Machine-learning estimates for known or invented materials (not calculations):

| Compound | Space group | Case | Theory | Result |
|---|---|---|---|---|
| Sn2Cd2AsSb3 | C2 | - | ML-r2SCAN | mean lattice thermal conductivity with one isotope of each element at 300 K by the Boltzmann equation in r2SCAN 4.6 W/(m K) |
| beta-magnesium sulphate | - | 300 K | ML-r2SCAN | isotopically pure lattice thermal conductivity 3.9 W/(m K) |
| AlInGa3Te10Au5 | C2/c | 300 K | ML-r2SCAN | isotopically pure lattice thermal conductivity 0.55 W/(m K) |
| Bi4Ba3Cs2 | Pnma | - | ML-r²SCAN+rVV10 | mean lattice thermal conductivity with one isotope of each element at 300 K by the Boltzmann equation in r2SCAN 0.45 W/(m K) |
| Zn3Hg3RbGeAs3Se12 | R3 | temperature: 300 | ML-r²SCAN+rVV10 | mean lattice thermal conductivity with one isotope of each element at 300 K by the Boltzmann equation in r2SCAN 0.35 W/(m K) |
| Al2CS | I-42d | - | ML-r2SCAN | mean lattice thermal conductivity with one isotope of each element at 300 K by the Boltzmann equation in r2SCAN 62 W/(m K) |
| Fe6TeO12 | P-1 | - | ML-r2SCAN | mean lattice thermal conductivity with one isotope of each element at 300 K by the Boltzmann equation in r2SCAN 6.7 W/(m K) |
| GaBe2Y3GeO10 | P-42_1m | - | ML-r2SCAN | mean lattice thermal conductivity with one isotope of each element at 300 K by the Boltzmann equation in r2SCAN 4.3 W/(m K) |
| CaSrSn | F-43m | temperature: 300 | ML-r2SCAN | mean lattice thermal conductivity with one isotope of each element at 300 K by the Boltzmann equation in r2SCAN 4.1 W/(m K) |
| Mg3N2 | P63/mmc | - | ML-r2SCAN | mean lattice thermal conductivity with one isotope of each element at 300 K by the Boltzmann equation in r2SCAN 12.1 W/(m K) |
| ZnFeTiSb3O12 | P-1 | 300 K | ML-r²SCAN+U | isotopically pure lattice thermal conductivity 8.8 W/(m K) |
| SnCd3Hg3TlSi3Se12 | R3 | temperature: 300 | ML-r²SCAN+rVV10 | mean lattice thermal conductivity with one isotope of each element at 300 K by the Boltzmann equation in r2SCAN 0.287 W/(m K) |
| Al2MgGeN4 | Pmn2_1 | temperature: 300 | ML-r²SCAN+rVV10 | mean lattice thermal conductivity with one isotope of each element at 300 K by the Boltzmann equation in r2SCAN 102 W/(m K) |
| Fe8(AsO4)(PO4)7 | P1 | at 300 K | ML-r²SCAN+U | isotopically pure lattice thermal conductivity 1.08 W/(m K) |
| RuLaCa2O6 | P-1 | 300 K | ML-r2SCAN | isotopically pure lattice thermal conductivity 2.65 W/(m K) |
| Ge2YSbO6 | C2/c | 300 K | ML-r2SCAN | isotopically pure lattice thermal conductivity 2.99 W/(m K) |
| Ag3Al9Te6As6P2 | R3m | 300 K | ML-r²SCAN+rVV10 | isotopically pure lattice thermal conductivity 2.24 W/(m K) |
| Li3VS4·6H2O | R3 | at 300 K | ML-r2SCAN | isotopically pure lattice thermal conductivity 1.67 W/(m K) |
| MnNi2O4 | P-1 | 300 K | ML-r²SCAN+U | isotopically pure lattice thermal conductivity 18.7 W/(m K) |
| RbCa2Zn2Sb2P | P1 | at 300 K | ML-r²SCAN+rVV10 | isotopically pure lattice thermal conductivity 1.48 W/(m K) |
| Ti3Cd3Co4B2O18 | P-1 | - | ML-r2SCAN | mean lattice thermal conductivity with one isotope of each element at 300 K by the Boltzmann equation in r2SCAN 5.4 W/(m K) |
| PdMnF6 | P21/c | at 300 K | ML-r2SCAN | isotopically pure lattice thermal conductivity 6.0 W/(m K) |
| MgY2Te4 | Pnma | temperature: 300 | ML-r2SCAN | mean lattice thermal conductivity with one isotope of each element at 300 K by the Boltzmann equation in r2SCAN 2.11 W/(m K) |
| C13H16S5 | P2_1 | 300 K | ML-r²SCAN+rVV10 | isotopically pure lattice thermal conductivity 1.17 W/(m K) |
| B3AsTe4 | P-43m | 300 K | ML-r2SCAN | isotopically pure lattice thermal conductivity 30.0 W/(m K) |
| TlYO2 | R3 | - | ML-r²SCAN+rVV10 | mean lattice thermal conductivity with one isotope of each element at 300 K by the Boltzmann equation in r2SCAN 2.48 W/(m K) |
| GaInTeS2 | Cmc2_1 | 300 K | ML-r²SCAN+rVV10 | isotopically pure lattice thermal conductivity 3.6 W/(m K) |
| MgCaPO3N | Pnma | - | ML-r2SCAN | mean lattice thermal conductivity with one isotope of each element at 300 K by the Boltzmann equation in r2SCAN 3.3 W/(m K) |
| Nb2YK2CsO8 | P-3 | 300 K | ML-r2SCAN | isotopically pure lattice thermal conductivity 1.23 W/(m K) |
| Fe2PdRhF12 | R-3 | at 300 K | ML-r2SCAN | isotopically pure lattice thermal conductivity 7.7 W/(m K) |
| RbAg2AsO4 | I-42m | - | ML-r2SCAN | mean lattice thermal conductivity with one isotope of each element at 300 K by the Boltzmann equation in r2SCAN 0.94 W/(m K) |
| MnP2S6 | C2 | 300 K | ML-r²SCAN+rVV10 | isotopically pure lattice thermal conductivity 10.5 W/(m K) |